Crystal; Symmetry; System; Method; Electron band mass [m_e]
NiCa2SbO6; No. 87; -; ML-r²SCAN+U; 1.8
La2CeNiO6 (lanthanum cerium nickel oxide); No. 123; -; ML-r²SCAN+U; 12
weberite-type AlZnNa2F7; -; -; ML-r²SCAN; 0.6
Ca2NbWO6 (calcium niobium tungsten oxide); No. 225; -; ML-r²SCAN+U; 0.8
BiLi2SbO6; No. 17; -; ML-r²SCAN; 0.5
GaRbGeAs4; No. 62; -; ML-r²SCAN+rVV10; 0.3
Fr5KBr6 (francium potassium bromide); No. 12; -; ML-r²SCAN+rVV10; 0.3
Na3Ag3N2O8; No. 60; -; ML-r²SCAN; 0.6
KH2AsO2; C2/c; -; ML-r²SCAN; 1.1
PdSe6Br2; P-1; -; ML-r²SCAN+rVV10; 1.0
C20H14F4As4O2; No. 2; -; ML-r²SCAN+rVV10; 4
Y6O5F8; No. 21; -; ML-r²SCAN; 1.1
GeTaF7; No. 11; -; ML-r²SCAN; 8
KNaTe3MoPt; No. 59; -; ML-r²SCAN; 0.7
Cu5FeSc6O13 (copper iron scandium oxide); No. 187; -; ML-r²SCAN+U; 15
Ba2NiH6; Cmce; -; ML-r²SCAN; 0.7
Na9CrCo4F27 (sodium chromium cobalt fluoride); No. 8; -; ML-r²SCAN+U+rVV10; 33
Hg2Be2TeSe3; No. 5; -; ML-r²SCAN+rVV10; 0.14
W3Zr3Sb4Te10; No. 160; -; ML-r²SCAN+rVV10; 0.7
LiPdRhO4 (lithium palladium rhodium oxide); No. 74; -; ML-r²SCAN; 0.9
Sc(OH)3; R-3; carriers: electrons; ML-HSE06 with spin-orbit coupling where it matters; 2.5
MnVBr4 (manganese vanadium bromide); No. 74; -; ML-r²SCAN+U; 2.4
MnK2SiO4; No. 62; -; ML-r²SCAN+U; 0.5
Ac3Nb4O17 (actinium niobium oxide); No. 3; -; ML-r²SCAN; 14